A fitted model's guesses for possibly hypothetical materials.

orthorhombic TaNiRhPt [No. 47]
functional: ML-DFT (r2SCAN)
incompressibility: 274 GPa